Estimates from a network trained on simulations for materials that may not exist.

Calculations on the Ta impurity in Al at T = 900 K with ML-r2SCAN yield a free energy of segregation to grain boundaries of -0.3 eV.

Calculations on the Nb impurity in Ir at T = 600 K with ML-r2SCAN yield a free energy of segregation to grain boundaries of -0.3 eV.

Calculations on the Rh impurity in Ni at T = 400 K with ML-r2SCAN yield a free energy of segregation to grain boundaries of -0.3 eV.

With ML-r2SCAN, we obtain for the Hg impurity in Ag at T = 750 K a free energy of segregation to grain boundaries of -0.1 eV.

Calculations on the F impurity in Pt at T = 850 K with ML-r2SCAN yield a free energy of segregation to grain boundaries of -0.6 eV.

With ML-r2SCAN, we obtain for the Sr impurity in Pd at T = 800 K a free energy of segregation to grain boundaries of -1.0 eV.

With ML-r2SCAN, we obtain for V in Al at 600 K a free energy of segregation to grain boundaries of -0.2 eV.

With ML-r2SCAN, we obtain for the Sb impurity in Ag at T = 450 K a free energy of segregation to grain boundaries of -0.2 eV.

With ML-r2SCAN, we obtain for P in Cu at 700 K a free energy of segregation to grain boundaries of -0.8 eV.

With ML-r2SCAN, we obtain for the Tc impurity in Al at T = 800 K a free energy of segregation to grain boundaries of -0.3 eV.

Calculations on the Re impurity in W at T = 550 K with ML-r2SCAN yield a free energy of segregation to grain boundaries of -0.6 eV.

Calculations on Ti in Au at 650 K with ML-r2SCAN yield a free energy of segregation to grain boundaries of -0.1 eV.

With ML-r2SCAN, we obtain for the Sn impurity in Cu at T = 400 K a free energy of segregation to grain boundaries of -0.6 eV.

With ML-r2SCAN, we obtain for the As impurity in Cu at T = 700 K a free energy of segregation to grain boundaries of -0.6 eV.

With ML-r2SCAN, we obtain for the Se impurity in Al at T = 600 K a free energy of segregation to grain boundaries of -0.9 eV.

Calculations on Pd in Al at 400 K with ML-r2SCAN yield a free energy of segregation to grain boundaries of -0.4 eV.

With ML-r2SCAN, we obtain for the Zn impurity in Pd at T = 500 K a free energy of segregation to grain boundaries of -0.1 eV.

Calculations on the Tl impurity in Ru at T = 700 K with ML-r2SCAN yield a free energy of segregation to grain boundaries of -1.0 eV.

Calculations on the Pt impurity in Al at T = 750 K with ML-r2SCAN yield a free energy of segregation to grain boundaries of -0.6 eV.

With ML-r2SCAN, we obtain for the Ti impurity in Mo at T = 750 K a free energy of segregation to grain boundaries of -0.1 eV.

Calculations on the Br impurity in Cu at T = 700 K with ML-r2SCAN yield a free energy of segregation to grain boundaries of -1.1 eV.

Calculations on the V impurity in Al at T = 800 K with ML-r2SCAN yield a free energy of segregation to grain boundaries of -0.2 eV.

With ML-r2SCAN, we obtain for the La impurity in Pt at T = 700 K a free energy of segregation to grain boundaries of -1.4 eV.

With ML-r2SCAN, we obtain for Zr in Ni at 400 K a free energy of segregation to grain boundaries of -1.2 eV.